the 4H-SiC(0001)–Ni3Sn4 interface was studied in ML-r2SCAN with HSE06 band edges (remark: this method failed a lab check), where its Schottky barrier to the conduction band equals 1.41 eV.
Within ML-r2SCAN with HSE06 band edges, CaGe2 on In2AsP(110) (remark: this method failed a lab check) is found to have a Schottky barrier to the conduction band of -0.27 eV.
Within ML-r2SCAN with HSE06 band edges, the GaN(10-10)–ZrZn2 interface (remark: this method failed a lab check) is found to have a Schottky barrier to the conduction band of 0.68 eV.
La3Se4 on β-Ga2O3(100) was studied in ML-r2SCAN with HSE06 band edges (remark: this method failed a lab check), where its Schottky barrier to the conduction band equals 0.08 eV.
Within ML-r2SCAN with HSE06 band edges, the H-terminated diamond(001)–Ni2B interface (remark: this method failed a lab check) is found to have a Schottky barrier to the conduction band of 4.87 eV.
the AlN(000-1)–YPt3 interface was studied in ML-r2SCAN with HSE06 band edges (remark: this method failed a lab check), where its Schottky barrier to the conduction band equals 2.87 eV.
the GaN(10-10)–ZrIr3 interface was studied in ML-r2SCAN with HSE06 band edges (remark: this method failed a lab check), where its Schottky barrier to the conduction band equals 1.20 eV.
Within ML-r2SCAN with HSE06 band edges, the N-terminated diamond(110)–CoSi2 interface (remark: this method failed a lab check) is found to have a Schottky barrier to the conduction band of 2.53 eV.
Within ML-r2SCAN with HSE06 band edges, the GaN(0001)–TaB2 interface (remark: this method failed a lab check) is found to have a Schottky barrier to the conduction band of 1.56 eV.
the Si(111)–ZrNi interface was studied in ML-r2SCAN with HSE06 band edges (remark: this method failed a lab check), where its Schottky barrier to the conduction band equals 0.35 eV.
Within ML-r2SCAN with HSE06 band edges, ZrNi3 on AlGaSb2(001) (remark: this method failed a lab check) is found to have a Schottky barrier to the conduction band of 0.43 eV.
the AlP(001)–ScPd interface was studied in ML-r2SCAN with HSE06 band edges (remark: this method failed a lab check), where its Schottky barrier to the conduction band equals 0.36 eV.
Within ML-r2SCAN with HSE06 band edges, the diamond(111)–IrGa interface (remark: this method failed a lab check) is found to have a Schottky barrier to the conduction band of 4.43 eV.
Within ML-r2SCAN with HSE06 band edges, the Si(111)–Zr3Cu4Si2 interface, with interfacial F (remark: this method failed a lab check) is found to have a Schottky barrier to the conduction band of 0.30 eV.
Within ML-r2SCAN with HSE06 band edges, HfMo2 on SiGe(110) (remark: this method failed a lab check) is found to have a Schottky barrier to the conduction band of 0.54 eV.
TiH2 on CdZnTe2(001) was studied in ML-r2SCAN with HSE06 band edges (remark: this method failed a lab check), where its Schottky barrier to the conduction band equals 0.57 eV.
Within ML-r2SCAN with HSE06 band edges, ZrZn2 on AlGaSb2(110) (remark: this method failed a lab check) is found to have a Schottky barrier to the conduction band of 0.37 eV.
Within ML-r2SCAN with HSE06 band edges, the AlGaSb2(110)–ZrNi3 interface (remark: this method failed a lab check) is found to have a Schottky barrier to the conduction band of 0.35 eV.
CuGa2 on Ga2AsP(001) was studied in ML-r2SCAN with HSE06 band edges (remark: this method failed a lab check), where its Schottky barrier to the conduction band equals 1.21 eV.
Within ML-r2SCAN with HSE06 band edges, ReO3 on AlGaN2(000-1) (remark: this method failed a lab check) is found to have a Schottky barrier to the conduction band of 3.28 eV.
Within ML-r2SCAN with HSE06 band edges, the β-Ga2O3(100)–ZrBi interface (remark: this method failed a lab check) is found to have a Schottky barrier to the conduction band of 0.03 eV.
Within ML-r2SCAN with HSE06 band edges, the β-Ga2O3(010)–LuSi interface (remark: this method failed a lab check) is found to have a Schottky barrier to the conduction band of 0.02 eV.
the GaSb(110)–TaRu interface was studied in ML-r2SCAN with HSE06 band edges (remark: this method failed a lab check), where its Schottky barrier to the conduction band equals 0.34 eV.
TaSn2 on Si(001) was studied in ML-r2SCAN with HSE06 band edges (remark: this method failed a lab check), where its Schottky barrier to the conduction band equals 0.53 eV.